# Machine-learning estimates (not simulated directly)

Tl(0001) on SrO-ended SrTiO3(001) (cubic perovskite structure) was studied in ML-r2SCAN+rVV10 with HSE06 band edges, where its φBn equals 1.08 eV.
Ni(001) on Ta2O5(111) (B-type pentoxide structure) was studied in ML-r2SCAN+rVV10 with HSE06 band edges, where its φBn equals 1.11 eV.
Within ML-r2SCAN+rVV10 with HSE06 band edges, the LaScO3(001) (orthorhombic perovskite structure)–Bi(0001) interface is found to have a φBn of 3.11 eV.
Within ML-r2SCAN+rVV10 with HSE06 band edges, the CaTiO3(100) (orthorhombic perovskite structure)–Al(001) interface is found to have a φBn of 0.01 eV.
the NaF(001) (rock salt structure)–NiAl(110) interface was studied in ML-r2SCAN+rVV10 with HSE06 band edges, where its φBn equals 3.32 eV.
Within ML-r2SCAN+rVV10 with HSE06 band edges, the LiYF4(112) (scheelite structure)–Rh(001) interface is found to have a φBn of 4.52 eV.
the ThO2(111) (fluorite structure)–Ce(001) interface was studied in ML-r2SCAN+rVV10 with HSE06 band edges, where its φBn equals 1.37 eV.
Within ML-r2SCAN+rVV10 with HSE06 band edges, the Ta2O5(110) (B-type pentoxide structure)–TiAl(101) interface is found to have a φBn of 0.75 eV.
the NaCl(001) (rock salt structure)–Zn(0001) interface was studied in ML-r2SCAN+rVV10 with HSE06 band edges, where its φBn equals 3.07 eV.
the CaTiO3(001) (orthorhombic perovskite structure)–AgMg(110) interface was studied in ML-r2SCAN+rVV10 with HSE06 band edges, where its φBn equals 0.10 eV.
Cu(001) on BaF2(110) (fluorite structure) was studied in ML-r2SCAN+rVV10 with HSE06 band edges, where its φBn equals 3.67 eV.
Within ML-r2SCAN+rVV10 with HSE06 band edges, the SnO2-terminated BaSnO3(001) (cubic perovskite structure)–Nb(110) interface is found to have a φBn of -0.67 eV.
the LaInO3(001) (orthorhombic perovskite structure)–Pb(001) interface was studied in ML-r2SCAN+rVV10 with HSE06 band edges, where its φBn equals 1.46 eV.
Sb(0001) on NaTaO3(010) (orthorhombic perovskite structure) was studied in ML-r2SCAN+rVV10 with HSE06 band edges, where its φBn equals 1.43 eV.
Within ML-r2SCAN+rVV10 with HSE06 band edges, the LiCl(001) (rock salt structure)–Ir(001) interface is found to have a φBn of 4.24 eV.
Within ML-r2SCAN+rVV10 with HSE06 band edges, Ag(111) on Mg-ended KMgF3(001) (cubic perovskite structure) is found to have a φBn of 4.71 eV.
CoAl(110) on MgCO3(10−14) (calcite structure) was studied in ML-r2SCAN+rVV10 with HSE06 band edges, where its φBn equals 2.74 eV.
the Si-terminated La2SiO5(010) (X1 oxyorthosilicate structure)–Ag(111) interface was studied in ML-r2SCAN+rVV10 with HSE06 band edges, where its φBn equals 2.43 eV.
Within ML-r2SCAN+rVV10 with HSE06 band edges, the SnO2(101) (rutile structure)–W(110) interface is found to have a φBn of -0.28 eV.
the YVO4(100) (zircon structure)–Os(0001) interface was studied in ML-r2SCAN+rVV10 with HSE06 band edges, where its φBn equals 0.59 eV.
the CdF2(110) (fluorite structure)–Nb(110) interface was studied in ML-r2SCAN+rVV10 with HSE06 band edges, where its φBn equals -0.04 eV.
Cu(111) on Si3N4(10−10) (β-silicon nitride structure) was studied in ML-r2SCAN+rVV10 with HSE06 band edges, where its φBn equals 3.70 eV.
the LaGaO3(120) (orthorhombic perovskite structure)–Al(111) interface was studied in ML-r2SCAN+rVV10 with HSE06 band edges, where its φBn equals 1.71 eV.
the CaMoO4(112) (scheelite structure)–Au(111) interface was studied in ML-r2SCAN+rVV10 with HSE06 band edges, where its φBn equals 1.39 eV.
Within ML-r2SCAN+rVV10 with HSE06 band edges, the CaWO4(001) (scheelite structure)–Cu(111) interface is found to have a φBn of 1.21 eV.
V(110) on BaO-ended BaTiO3(001) (cubic perovskite structure) was studied in ML-r2SCAN+rVV10 with HSE06 band edges, where its φBn equals -0.06 eV.
the GeO2(0001) (quartz structure)–Pt(111) interface was studied in ML-r2SCAN+rVV10 with HSE06 band edges, where its φBn equals 1.16 eV.
TiN(001) on Al2O3(0001) (corundum structure) was studied in ML-r2SCAN+rVV10 with HSE06 band edges, where its φBn equals 3.69 eV.
the HfSiO4(101) (zircon structure)–Pd(111) interface was studied in ML-r2SCAN+rVV10 with HSE06 band edges, where its φBn equals 4.53 eV.
Within ML-r2SCAN+rVV10 with HSE06 band edges, Pd(001) on LiCl(001) (rock salt structure) is found to have a φBn of 4.10 eV.
the MgWO4(010) (wolframite structure)–Pt3Sn(111) interface was studied in ML-r2SCAN+rVV10 with HSE06 band edges, where its φBn equals 1.31 eV.
the Sr2TiO4(001) (K2NiF4 structure)–Ni(001) interface was studied in ML-r2SCAN+rVV10 with HSE06 band edges, where its φBn equals 0.56 eV.